# Properties predicted by machine learning for materials that may not exist (not simulated directly)

Q: What does ML-r²SCAN with HSE06 band edges give for Br substituting for S (Br_S) in monoclinic Ba1 Mg5 S6 (space group C2) (in the growth that favours it most) (remark: further charges may be stable)?
A: The formation energy with Fermi level in mid gap is -0.5 eV.

Task: estimate the ML-r²SCAN with HSE06 band edges result for Li on Zn's site in CdZn3S4 (space group P-43m) (remark: further charges may be stable).
Answer: transition level above valence band (0/-1) 0.3 eV

Q: What does ML-r²SCAN+rVV10 with HSE06 band edges give for P63/mmc PdTe(10-10) on P-4m2 InGaP2(112) [zincblende (110)] (remark: this method failed a lab check)?
A: The electron barrier is 1.1 eV.

Q: What does ML-DFT (r2SCAN) give for Co₈₂Nb₁₁Si₇ metallic glass (at.%) (remark: a learned potential made the glass)?
A: The density is 8.6 g/cm³.

Task: estimate the ML-r²SCAN+rVV10 result for orthorhombic H4 Si1 (space group P2₁2₁2₁).
Answer: hole mass 3.0 m_e

Task: estimate the ML-DFT (r2SCAN) result for VNi6Sb (space group Fm-3m).
Answer: shear modulus 86 GPa

Q: What does ML-DFT (r2SCAN) give for cubic Ge1 Mg8 Si12 Zn3 (space group F4̄3m)?
A: The estimated band gap is 0.0 eV.

Task: estimate the ML-DFT (r2SCAN) result for a-(GeO₂)₀.₈₃(Y₂O₃)₀.₁₄(La₂O₃)₀.₀₂₉ (remark: a learned potential made the glass).
Answer: formation energy -2.5 eV/atom

Task: estimate the ML-r²SCAN+rVV10 result for a-(La₂O₃)₀.₄₂₃(Nb₂O₅)₀.₂₀₇(Bi₂O₃)₀.₁₇₁(HfO₂)₀.₁₉₈ (remark: a learned potential made the glass).
Answer: density 6.7 g/cm³

Task: estimate the ML-DFT (r2SCAN) result for a-Sb₆Te₈₈S₆ (at.%) (remark: a learned potential made the glass).
Answer: static dielectric constant 39

Q: What does ML-r²SCAN+rVV10 with HSE06 band edges give for rhombohedral Cs₂O(0001) on a sillenite Bi₁₂SiO₂₀(100) substrate?
A: The valence offset (film less substrate) is 2.5 eV.

Task: estimate the ML-DFT (r2SCAN) result for a neutral Ir vacancy (V_Ir) in orthorhombic Al1 Ir5 Ta4 (space group Pmmm) (Ir-rich).
Answer: formation energy 2.7 eV

Q: What does ML-DFT (r2SCAN) give for monoclinic Al8 Li4 N16 Nb3 V1 (space group P2₁)?
A: The formation energy is -1.3 eV per atom.

Q: What does ML-DFT (r2SCAN) give for a-SiO₂/(C,Ta)O_x/a-HfO₂ (C:Ta = 50:50 in the interlayer) (remark: a learned potential made the glass; this method failed a lab check; the HfO2 is largely crystalline)?
A: The threshold shift is -0.41 V.

Task: estimate the ML-r²SCAN+rVV10 with HSE06 band edges result for CuAu(101) on Li2SiO3(100) (lithium metasilicate structure).
Answer: electron barrier 3.9 eV

Q: What does ML-r²SCAN+rVV10 with HSE06 band edges give for Cmcm CaSO4(001) on P42/mnm MgF2(100)?
A: The valence offset (film less substrate) is 2.6 eV.

Task: estimate the ML-DFT (r2SCAN) result for the HfRu/amorphous Al₂O₃ interface, with 7 interfacial O atoms per nm² (remark: a learned potential made the glass).
Answer: unrelaxed work of separation 3.1 J/m²

Q: What does ML-r²SCAN+rVV10 with HSE06 band edges give for Li on W's site in WB2S4 (space group Pmm2) (remark: further charges may be stable)?
A: The transition level above valence band (0/-1) is 0.6 eV.

Q: What does ML-DFT (r2SCAN) give for tetragonal Mg2 S1 Se1 (space group P4̄m2)?
A: The mean linear thermal expansion at 300 K is 5 ppm/K.

Task: estimate the ML model of the study of a defect (r²SCAN+rVV10, against HSE06's band edges) result for a H interstitial (Hᵢ) in monoclinic Pt5 S6 Tl2 (space group P2₁/c) (remark: further charges may be stable).
Answer: defect's formation energy in mid-gap, under the growth that favours it 1.1 eV

Q: What does ML-r²SCAN+rVV10 give for C16H16FSbTe3 (space group P21)?
A: The hole mass is 3.0 m_e.

Q: What does ML-r²SCAN+rVV10 give for amorphous Sr61Ba21Al18 oxide (remark: a learned potential made the glass)?
A: The density is 4.6 g/cm³.

Task: estimate the ML-DFT (r2SCAN) result for tetragonal Al4 Fe1 Pt1 (space group I4₁/amd).
Answer: bulk modulus 129 GPa

Q: What does ML-DFT (r2SCAN) give for a neutral O vacancy (V_O) in rhombohedral Co1 Li1 Nb4 O8 (space group R3m) (O-rich)?
A: The formation energy is 5.1 eV.